Surrogate-model predictions

ML-predicted DFT-HSE06 predicts that Be on La's site next to Lu on La's site in hexagonal La2O3 (P-3m1) has an Eb for Be_La′ + Lu_La^{×} -> (Be_La–Lu_La)′ (> 0 is attractive) of 0.17 eV.

estimated DFT-HSE06 predicts that interstitial Mn next to interstitial vanadium (V, which isn't a vacancy) in wurtzite GaN (P63mc) has an Eb for Fermi level in the middle of the gap (> 0 is attractive) of 0.18 eV.

ML-estimated DFT-r2SCAN predicts that interstitial Au (Au_i) diffusion in rhombohedral aluminum(III) oxide (R-3c) (corundum, 3+ charge state) has a migration barrier of 2.82 eV.

surrogate DFT-HSE06 predicts that Al on Si's site next to Cl on C's site in 4H-SiC (P63mc) has an Eb for Al_Si′ + Cl_C^{••} -> (Al_Si–Cl_C)^{•} (> 0 is attractive) of 1.66 eV.

estimated DFT-HSE06 predicts that P on Al's site next to Ta on Al's site in wurtzite AlN (P63mc) (remark: shallow levels aren't counted) has a transition level (4+/3+) above Ev of 2.53 eV.

ML-predicted DFT-HSE06 predicts that the Se-Hf pair (Se_S–Hf_Zn) in zinc-blende ZnS (F-43m) (remark: shallow levels aren't counted) has a donor level (+/0) above Ev of 2.49 eV.

ML-DFT-HSE06 predicts that Sc on Hf's site next to interstitial Li in HfO2 (Pca21) has an Eb for neutral pair from neutral constituents (> 0 is attractive) of 5.35 eV.

surrogate DFT-HSE06 predicts that the Li-Mo pair (Li_i–Mo_Ga) in β-gallium sesquioxide (remark: shallow levels aren't counted) has a triple donor level (3+/2+) below Ec of 2.48 eV.

ML-estimated DFT-HSE06 gives interstitial In (In_i) diffusion in cubic red copper oxide (Pn-3m) (cuprite, 3+ charge state) a migration barrier of 0.76 eV.

ML-DFT-HSE06 gives Cd on Zr's site next to Ge on Zr's site in monoclinic ZrO2 (P21/c) (remark: shallow levels aren't counted) a donor level (+/0) above Ev of 0.56 eV.

ML-predicted DFT-HSE06 predicts that Y on Si's site next to interstitial F in alpha-quartz SiO2 (P3221) (remark: shallow levels aren't counted) has a double donor level (2+/+) above Ev of 0.07 eV.

surrogate DFT-HSE06 gives the Zn-Br pair (Zn_Ge–Br_Ge) in diamond-cubic germanium (Fd-3m) an Eb for neutral pair from neutral constituents (> 0 is attractive) of 2.68 eV.

ML-predicted DFT-HSE06 gives the Si-N pair (Si_C–N_C) in cubic diamond (carbon) an Eb for N_C^{•} + Si_C^{×} -> (N_C–Si_C)^{•} (> 0 is attractive) of 1.14 eV.

ML-estimated DFT-HSE06 gives Be on W's site next to K on W's site in 2H-WSe2 (P63/mmc) (remark: shallow levels aren't counted) a double acceptor level (-/2-) above Ev of 0.88 eV.

ML-DFT-HSE06 gives the Zn-Ca pair (Zn_In–Ca_In) in c-diindium trioxide (remark: shallow levels aren't counted) a donor level (+/0) above Ev of 0.61 eV.

estimated DFT-HSE06 gives the W-B pair (W_Ti–B_Ti) in antiferrodistortive strontium titanium trioxide an Eb for neutral pair from neutral constituents (> 0 is attractive) of 2.76 eV.

ML-estimated DFT-HSE06 gives Mg on Hf's site next to interstitial C in HfSiO4 (I41/amd) an Eb for Mg_Hf′′ + C_i^{••••} -> (Mg_Hf–C_i)^{••} (> 0 is attractive) of 4.09 eV.

ML-estimated DFT-HSE06 gives the Sb-Na pair (Sb_Zn–Na_Zn) in monoclinic indium gallium zinc oxide (P2/m) (long-range-ordered alloy) an Eb for Na_Zn′ + Sb_Zn^{••} -> (Na_Zn–Sb_Zn)^{•} (> 0 is attractive) of 0.77 eV.

ML-predicted DFT-HSE06 predicts that the vacancy-B pair (V_O–B_Hf) in monoclinic hafnium zirconate (Pc) (long-range-ordered alloy) (remark: shallow levels aren't counted) has a transition level (3-/5-) above Ev of 5.45 eV.

estimated DFT-HSE06 gives the Na-C pair (Na_In–C_P) in zinc-blende indium monophosphide an Eb for C_P′ + Na_In^{×} + 2 h⁺ -> (C_P–Na_In)^{•} (> 0 is attractive) of 0.85 eV.

ML-DFT-HSE06 predicts that the F-Ag pair (F_O–Ag_Sc) in cubic scandium sesquioxide (remark: shallow levels aren't counted) has an acceptor level (0/-) below Ec of 4.03 eV.

ML-predicted DFT-HSE06 gives Sn on Ga's site next to Te on Sb's site in zinc-blende GaSb (F-43m) an Eb for Fermi level at the valence band maximum (> 0 is attractive) of -0.31 eV.

surrogate DFT-HSE06 gives the Be-P pair (Be_i–P_N) in c-boron nitride an Eb for P_N^{×} + Be_i^{•} -> (P_N–Be_i)^{•} (> 0 is attractive) of 0.27 eV.

ML-DFT-HSE06 predicts that the vacancy-Cd pair (V_S–Cd_W) in 2H-tungsten(IV) sulfide (remark: shallow levels aren't counted) has a triple acceptor level (2-/3-) above Ev of 1.42 eV.